Estimates, from a fitted model

For each compound: ML-estimated volume per atom [Å³/atom]; ML-estimated formation enthalpy [eV/atom]
AgCuNpO3: 13.81 -2.02
C2MgTh (space group Amm2, no. 38): 15.69 -0.30
La2Li6Sb6U: 24.5 -0.86
MgSnU: 25.2 -0.35
U2H2CN2O14 (space group P21/c, no. 14): 13.68 -1.58
Cl2OTh2: 22.6 -2.64
KO7PU: 16.34 -2.79
CsErU2W2S12: 25.0 -1.32
Ho3NpMnGa10: 18.79 -0.55
PrUHO5: 13.87 -3.06
NpCl2: 25.6 -2.22
Au5FNaNpO11: 13.81 -0.97
Te4Th3: 30.3 -1.39
MnNa2O11U3: 13.30 -2.97
UCu1.95Pd0.05Si2: 15.81 -0.42
AuBTh: 18.62 -0.62
Pu0.99Th0.01Al2: 20.0 -0.48
UCu3 (space group P63/mmc): 15.61 -0.01
Bi3Br4InO16Pu3: 17.21 -1.87
O7Rh2SrTh2V: 13.57 -2.85
Mo2Os2U: 16.91 -0.13
P2Ru3U: 14.94 -0.81
O7P2PuTl: 14.48 -2.71
AmGa2: 21.8 -0.65